Estimates, from a fitted model

Columns: ML-estimated band gap E_g [electronvolts]; ML-estimated highest phonon frequency [cm⁻¹]
Fe7Eu2O11: 0.91 652
CsTmZnTe1.2S1.8: 2.35 309
YRbCs2I6: 3.85 161
SnHfCaBaO6: 4.59 789
Ge3Li2NiS8: 2.20 478
H0.2La0.05O1.4Y0.95: 5.01 915
Sb2Te5: 0.48 181
Cd0.2In2.4Rb0.3Ag0.1Te4: 1.01 203